Formula & Method & Remark & Work of adhesion W$_{ad}$ for rigid separation [J/m^2] \\
\hline
LaPb on amorphous Al2O3 & ML-r²SCAN & a learned potential made the glass & 2.09 \\
Ca$_{3}$Au/amorphous HfSiO$_{4}$ interface & ML-r²SCAN & a learned potential made the glass & 2.46 \\
Hf$_{3}$Al/amorphous SiO$_{2}$ interface & ML-r²SCAN & a learned potential made the glass & 2.62 \\
W$_{3}$Hf/amorphous HfO$_{2}$ interface & ML-r²SCAN & a learned potential made the glass & 3.45 \\
largely disordered RuZr/amorphous HfO$_{2}$ interface, interfacial oxygen 7 nm⁻² & ML-r²SCAN & a learned potential made the glass & 3.70 \\
V3Lu on amorphous HfO2 & ML-r²SCAN & a learned potential made the glass & 3.74 \\
largely disordered W$_{3}$Pd/amorphous HfSiO$_{4}$ interface & ML-r²SCAN & a learned potential made the glass & 1.78 \\
crystalline Ti$_{3}$VN$_{4}$/amorphous ZrO$_{2}$ interface & ML-r²SCAN & a learned potential made the glass & 1.91 \\
Ir$_{3}$V/amorphous ZrO$_{2}$ interface & ML-r²SCAN & a learned potential made the glass & 2.50 \\
Co3Au on amorphous HfO2 with 7 O/nm² between them & ML-r²SCAN & a learned potential made the glass & 2.51 \\
MgZn/amorphous Al$_{2}$O$_{3}$ interface & ML-r²SCAN & a learned potential made the glass & 1.59 \\
Pt$_{3}$Ta/amorphous SiO$_{2}$ interface & ML-r²SCAN & a learned potential made the glass & 0.63 \\
crystalline Hf$_{3}$MoN$_{4}$/amorphous ZrO$_{2}$ interface, interfacial oxygen 2 nm⁻² & ML-r²SCAN & a learned potential made the glass & 4.79 \\
largely disordered AlIr/amorphous ZrO$_{2}$ interface & ML-r²SCAN & a learned potential made the glass & 3.27 \\
crystalline MoBa/amorphous HfO$_{2}$ interface, interfacial oxygen 4.5 nm⁻² & ML-r²SCAN & a learned potential made the glass & 2.57 \\
TiY/amorphous Al$_{2}$O$_{3}$ interface, interfacial oxygen 7 nm⁻² & ML-r²SCAN & a learned potential made the glass & 2.78 \\
crystalline HfYC$_{2}$/amorphous HfO$_{2}$ interface, interfacial oxygen 7 nm⁻² & ML-r²SCAN & a learned potential made the glass & 2.73 \\
Pt$_{3}$Bi/amorphous ZrO$_{2}$ interface & ML-r²SCAN & a learned potential made the glass & 0.55 \\
Ag$_{3}$In/amorphous SiO$_{2}$ interface & ML-r²SCAN & a learned potential made the glass & 0.09 \\
largely disordered PtSc on amorphous ZrO2 & ML-r²SCAN & a learned potential made the glass & 4.32 \\
crystalline W$_{3}$Zr/amorphous HfO$_{2}$ interface & ML-r²SCAN & a learned potential made the glass & 3.49 \\
crystalline Fe3WN4 on amorphous ZrO2 & ML-r²SCAN & a learned potential made the glass & 2.02 \\
Pt$_{3}$Bi/amorphous HfSiO$_{4}$ interface & ML-r²SCAN & a learned potential made the glass & 0.32 \\
Al$_{3}$Sr/amorphous HfO$_{2}$ interface & ML-r²SCAN & a learned potential made the glass & 1.93 \\